Estimates for ideal, clean interfaces

Y (0001)–Ta2Si (112) (CuAl2 structure) interface by ML-predicted r2SCAN+rVV10 (remark: this method has passed no lab check, and failed one on pairs that react) => work of separation 3.17 J/m²
film of bcc W (111) on cubic LaTe (100) by ML-predicted r2SCAN+rVV10 => work of separation 1.91 J/m²